ML estimates for possibly hypothetical materials (not calculations).

amorphous Ta2O5–Al2O3–TiO2 (33.1 mol% Ta2O5, 24.4 mol% Al2O3, 42.5 mol% TiO2)
functional: ML-DFT-r2SCAN
remark: a learned potential made the glass
static relative permittivity ε_r: 16.6

BaSr8CaAu (Pnnm)
functional: ML-DFT-r2SCAN
E_f: -0.14 eV atom⁻¹

trigonal Bi2O6Sr(10-11) surface (No. 162), from the bulk band edges
functional: ML-DFT-HSE06
ionization energy: 8.48 eV

amorphous Hf74Y20Nb6 oxide
functional: ML-r²SCAN with HSE06's shift
remark: a learned potential made the glass; this method failed a lab check
predicted Tauc bandgap E_g: 4.71 eV

trigonal CH2BPS (No. 156)
functional: ML-r²SCAN+rVV10
m_e*: 0.77 m₀

cubic BiTe (No. 225)
functional: ML-DFT-PBEsol
bulk modulus: 58 GPa

orthorhombic In2La7Pd2 (No. 44)
functional: ML-DFT-r2SCAN
E_f: -0.53 eV atom⁻¹

rhombohedral La3O6Sc (No. 148), O_Sc center
functional: an ML model of the study of a defect (r²SCAN, against HSE06's band edges, with one trapped carrier's self-interaction removed)
remark: further charges may be stable
defect formation energy (DFE) with E_F at the center of the band gap, under defect-favoring growth conditions: 2.17 eV

monolayer GeS on Ru(0001)
functional: ML-r²SCAN+rVV10
unrelaxed interfacial cleavage energy: 2.50 J m-2

orthorhombic YGe(111)/trigonal Ta2C(01-11) stack
functional: ML-r²SCAN+rVV10
remark: this method failed a lab check
ideal work of separation (W_sep): 2.71 J m-2

kesterite Cu2ZnSnS4(100)/tetragonal BaHfN2(001) stack, coincidence cell 2
functional: ML-r²SCAN+rVV10
remark: this method failed a lab check
ideal work of separation (W_sep): 0.73 J m-2

Pn-3m Cu2O(110) on Fm-3m SnTe(110)
functional: ML-r²SCAN+rVV10
remark: this method failed a lab check
ideal work of separation (W_sep): 1.21 J m-2

AlPt2Mg3 (P-4m2), (001) surface
functional: ML-DFT-r2SCAN
r2SCAN-calculated adsorption energy E_ads for NH2: -0.85 eV

Y11N13 (P4/mmm), Mg on N's site
functional: ML-r²SCAN with HSE06 band edges
remark: further charges may be stable
ε(0/−) − E_v: 1.08 eV

cubic AuErNi4(111) surface (No. 216)
functional: ML-DFT-r2SCAN
γ_surf: 1.90 J m-2

orthorhombic Cu12Mg3O48Sn16V (No. 42)
functional: ML-DFT-HSE06
predicted bandgap: 1.57 eV

triclinic H10N8O22PtS8 (No. 2)
functional: ML-r²SCAN+rVV10
m_e*: 18.5 m₀

YNb12Zn2Fe2Pt7 (P4/mmm), (113) surface
functional: ML-DFT-r2SCAN
work function Φ: 4.08 eV

IrGa3 (Pm-3m)
functional: ML-DFT-r2SCAN
predicted bandgap: 0.00 eV

Mg2V3O8 (C2/m)
functional: ML-r²SCAN+U and HSE06
optical permittivity ε_opt: 4.57

film of Au5Sn on SiGe(110)
functional: ML-r²SCAN with HSE06 band edges
remark: this method failed a lab check
n-type barrier height: 0.86 eV

Nb3Mn (Pm-3n)
functional: ML-PBEsol with spin–orbit coupling
room-temperature resistivity: 79 μΩ-cm

trigonal BiGeO6Sb (No. 149)
functional: ML-r²SCAN+rVV10
shear modulus of elasticity: 76 GPa

W3O6(BO3)2 (P-3)
functional: ML-DFT-r2SCAN
remark: without LO-TO splitting
highest Γ-point phonon frequency: 1321 1/cm

rhombohedral PdCoO2(0001)/tetragonal Cu2ZnGeS4(001) stack
functional: ML-r²SCAN+rVV10
remark: this method failed a lab check
ideal work of separation (W_sep): 2.58 J m-2

tetragonal AlPd6Sc (No. 123)
functional: ML-DFT-r2SCAN
bulk modulus: 168 GPa

tetragonal AsMnPtTi (No. 119)
functional: ML-DFT-r2SCAN
predicted bandgap: 0.00 eV

orthorhombic TiGe2(111)/PbFCl-type LaSF(001) interface
functional: ML-r²SCAN+rVV10 with HSE06 band edges
remark: this method failed a lab check
n-type barrier height: -0.04 eV

rhombohedral B3NaTa (No. 166)
functional: ML-r²SCAN, quasi-harmonic to first order
direction-averaged linear expansion coefficient α_L(300 K) computed with the r2SCAN functional: 10.6 10⁻⁶/K

Ir7Ag2 (I4/mmm), (001) surface
functional: ML-DFT-r2SCAN
r2SCAN-calculated adsorption energy E_ads for H2O: -0.31 eV

Ir in Pd at 850 K
functional: ML-DFT-r2SCAN
Gibbs free energy of grain boundary segregation: -0.13 eV

monoclinic N3TaTi(001) surface (No. 12)
functional: ML-DFT-r2SCAN
ionization energy: 6.12 eV